The ML-estimated band-gap energy of IrSbTe is of order 0.98 eV. The ML-estimated band-gap energy of As5Ga6Sb is of order 0.75 eV. The ML-estimated band-gap energy of LaSbS0.1Se1.9O is of order 1.13 eV. The ML-estimated band-gap energy of NbO1.88N0.12 is of order 0.18 eV. The ML-estimated band-gap energy of KLaS4 is of order 2.56 eV. The ML-estimated band-gap energy of Sr0.2Pb0.8Se is of order 0.63 eV. The ML-estimated band-gap energy of Ba3Ta1.6P0.4Se9 is of order 1.68 eV. The ML-estimated band-gap energy of Mg1.1Tm0.001Mo0.899O4 is of order 4.77 eV.